Machine-learning estimates for known or invented materials:

ML-HSE06 predicts that a Ta_Sr center in Sr2Ta2O7 (strontium pyrotantalate) in C2/m (remark: further charges may be stable) has a transition level above valence band (0/-1) of 5.38 eV. ML-r2SCAN with HSE06 band edges gives a C_O center in La3InO6 in Cmc2_1 (remark: further charges may be stable) a transition level above valence band (0/-1) of 3.02 eV. ML-HSE06 predicts that S vacancy in Cu2GaInS4 in I-4 (remark: further charges may be stable) has a transition level above valence band (0/-1) of 1.69 eV. ML-HSE06 predicts that a Br_Se center in RuMo2Se4 in P-1 (remark: further charges may be stable) has a transition level above valence band (0/-1) of 1.07 eV.